* barium selenite (P2$_{1}$/m, No. 11): ML-r2SCAN+U enthalpy of formation -2.14 eV atom⁻¹